## glassy La<sub>2</sub>O<sub>3</sub>-SiO<sub>2</sub>-Y<sub>2</sub>O<sub>3</sub> (molar ratio 37.5:43.8:18.8)
ML-r2SCAN results
remark: a learned potential made the glass
E<sub>form</sub>: -3.5 eV/atom

## glassy Si<sub>54</sub>Se<sub>31</sub>Ge<sub>15</sub>
ML-r2SCAN+D3 results
remark: a learned potential made the glass
E<sub>form</sub>: -0.2 eV/atom

## amorphous Al60As40 oxide
ML-r2SCAN results
remark: a learned potential made the glass
E<sub>form</sub>: -2.7 eV/atom

## glassy As<sub>40</sub>S<sub>37</sub>Ga<sub>23</sub>
ML-r2SCAN+D3 results
remark: a learned potential made the glass
E<sub>form</sub>: -0.3 eV/atom